Surrogate-model predictions

- interface between TiAl(101) and B-terminated aluminium diboride-type VB2(0001): ML-r2SCAN+rVV10 (remark: this method has passed no lab check, and failed one on pairs that react) W_sep 4.87 J m-2
- CdBr2(0001) with a BaZnF4(010) overlayer: ML-r2SCAN+rVV10 W_sep 0.21 J m-2
- PtCoO2(11-20) with an Al(110) overlayer: ML-r2SCAN+rVV10 W_sep 3.28 J m-2
- In(101) with a HoTl(111) overlayer: ML-r2SCAN+rVV10 W_sep 1.78 J m-2
- ScPO4(110) with a Mo(110) overlayer: ML-r2SCAN+rVV10 (remark: this method failed a lab check: work of separation) W_sep 1.4 J m-2
- Fe2O3(0001) with a KHgF3(100) overlayer: ML-r2SCAN+rVV10 W_sep 1.69 J m-2
- TiC(100) with a Ni3S2(10-11) overlayer: ML-r2SCAN+rVV10 W_sep 1.44 J m-2
- R-3m Ba3Nb2O8(01-15) on Cmcm Sr3Sn2O7(100): ML-r2SCAN+rVV10 W_sep 0.72 J m-2
- Ta(110) with a SrPd5(10-10) overlayer: ML-r2SCAN+rVV10 W_sep 4.74 J m-2
- F-43m GaN(111)A on P-3m1 MgCl2(0001): ML-r2SCAN+rVV10 W_sep 0.27 J m-2
- BaAgP(0001) with a ZrTe3(001) overlayer: ML-r2SCAN+rVV10 (remark: this method failed a lab check: work of separation) W_sep 0.8 J m-2
- TaN(10-10) (P-6m2) with a TiSi2(111) (Fddd) overlayer: ML-r2SCAN+rVV10 W_sep 1.53 J m-2
- Fm-3m Co2FeGa(111) on P63mc InN(10-10): ML-r2SCAN+rVV10 (remark: this method failed a lab check: work of separation) W_sep 3 J m-2
- NaNO3(11-20) with a Ti2AlN(0001) overlayer: ML-r2SCAN+rVV10 (remark: this method failed a lab check: work of separation) W_sep 5.97 J m-2
- MgCu2(111) with a LaS(100) overlayer: ML-r2SCAN+rVV10 W_sep 1.76 J m-2
- Rb2PtCl6(110) with a ScAlN2(110) [wurtzite (10-10)] overlayer: ML-r2SCAN+rVV10 W_sep 0.79 J m-2
- Pm-3m ZrRh3(110) on Cmcm LaRh(010): ML-r2SCAN+rVV10 W_sep 3.32 J m-2
- Fm-3m Ir2P(100) on I4/mmm Rb2HgO2(001): ML-r2SCAN+rVV10 (remark: this method failed a lab check: work of separation) W_sep 1.42 J m-2
- Ba3P4(110) with an In(001) overlayer: ML-r2SCAN+rVV10 (remark: this method failed a lab check: work of separation) W_sep 0.78 J m-2
- MgGeN2(100) with a ZrPtGe(001) overlayer: ML-r2SCAN+rVV10 (remark: this method failed a lab check: work of separation) W_sep 2.23 J m-2
- R-3m PdCoO2(0001) on Pm-3m YMg(100): ML-r2SCAN+rVV10 W_sep 5.73 J m-2
- P312 SrGeTeO6(11-20) on P-3m1 La2O3(0001): ML-r2SCAN+rVV10 W_sep 1.57 J m-2
- InSe(0001) (P6_3/mmc) with a Ti5Se4(100) overlayer: ML-r2SCAN+rVV10 (remark: this method failed a lab check: work of separation) W_sep 0.29 J m-2
- Sc2Se3(001) with a LiCoO2(10-14) overlayer: ML-r2SCAN+rVV10 W_sep 0.77 J m-2
- R32 Ni3Se2(01-12) on P63/m Ti3Se4(10-10): ML-r2SCAN+rVV10 W_sep 1.33 J m-2
- In(101) with a NiSi(111) overlayer: ML-r2SCAN+rVV10 W_sep 2.28 J m-2
- CrO2(100) with a TbAs(100) overlayer: ML-r2SCAN+rVV10 W_sep 1.92 J m-2
- LaZn5(10-10) with a TaC(100) overlayer: ML-r2SCAN+rVV10 W_sep 1.84 J m-2
- Ni2In3(01-11) with a Cu3Sn(001) overlayer: ML-r2SCAN+rVV10 W_sep 1.77 J m-2
- CuInSe2(110) with a HfTe3(001) overlayer: ML-r2SCAN+rVV10 (remark: this method failed a lab check: work of separation) W_sep 0.4 J m-2
- Cmce Ga(100) on Cmcm AgCuS(001): ML-r2SCAN+rVV10 (remark: this method failed a lab check: work of separation) W_sep 1.51 J m-2
- R-3m PdCoO2(0001) on I4/mmm Ba2SnO4(001): ML-r2SCAN+rVV10 (remark: this method failed a lab check: work of separation) W_sep 1.2 J m-2